Predictions of a model fitted to DFT for known or invented materials (not first-principles results).

formula & space group & method & G [GPa] \\
\hline
Au1 In1 Y1 Zn1 & Immm, no. 71 & ML-r2SCAN & 38.0 \\
As1 Ge2 Ni3 Pd1 Sr1 Y5 & Cmmm, no. 65 & ML-r2SCAN & 39.9 \\
Ir1 Pt3 Sn4 Sr2 & P$\bar{4}$m2, no. 115 & ML-r2SCAN & 27.4 \\
B1 C1 V2 & Cmcm, no. 63 & ML-r2SCAN & 200 \\